Within ML-r2SCAN shifted to the HSE06 gap, Ca2HgO2F2 (I4/mmm) is found to have a direct absorption at 589 nm of 0.0 per μm.
LaZrSbPtS4 (#198) was studied in ML-r2SCAN shifted to the HSE06 gap, where its direct absorption at 589 nm equals 17.3 per μm.
ScKRbBr6 (#5) was studied in ML-r2SCAN+rVV10 shifted to the HSE06 gap, where its direct absorption at 589 nm equals 0.0 per μm.
Rh4NiBaO8 (#12) was studied in ML-r2SCAN+U shifted to the HSE06 gap, where its direct absorption at 589 nm equals 0.0 per μm.
Within ML-r2SCAN+rVV10 shifted to the HSE06 gap, HgIn3BeNa3Ge3Se14 (#156) is found to have a direct absorption at 589 nm of 1.8 per μm.
Within ML-r2SCAN+U+rVV10 shifted to the HSE06 gap, VCs2IBr5 (#2) is found to have a direct absorption at 589 nm of 13.5 per μm.
ReLiBa5K3H9N10 (#11) was studied in ML-r2SCAN shifted to the HSE06 gap, where its direct absorption at 589 nm equals 0.0 per μm.
Within ML-r2SCAN shifted to the HSE06 gap, Zn7Sb2O12 (#15) is found to have a direct absorption at 589 nm of 0.0 per μm.